# Predictions of a model fitted to DFT (not simulated directly)

With ML-HSE, we obtain for the (210) ordered Mg0.125Zn0.875Te surface (F-43m, #216) (from the bulk band edges) a CBM depth below vacuum of 3.49 eV. Calculations on the (001) Cu2Ir2O5Cl2 surface (P-4, #81) (from the bulk band edges) with ML-r²SCAN yield a CBM depth below vacuum of 6.40 eV. Calculations on the (101) Cs4MgMn2Si2Se9 surface (Pnma, #62) (from the bulk band edges) with ML-HSE yield a CBM depth below vacuum of 1.68 eV. With ML-HSE, we obtain for the (0001) TeMo3S8 surface (P-6m2, #187) (from the bulk band edges) a CBM depth below vacuum of 4.52 eV.